Calculated results with some random noise added

formula	case	functional	binding energy Eb (energy released on pairing) for (In_Hf–Si_Hf) (q = -1) from In_Hf (q = -1) + Si_Hf (q = 0) [eV]
monoclinic HfO₂	In–Si defect pair (InHf–SiHf)	approximate hybrid DFT (HSE06)	0.25